{"compound": "Y2MgSr3Ga4", "space_group": "P-4m2", "method": "ML-r2SCAN", "hyperbolic bandwidth [eV]": 0.000}
{"compound": "GdVSi2", "space_group": "P2/c", "method": "ML-r2SCAN", "hyperbolic bandwidth [eV]": 0.000}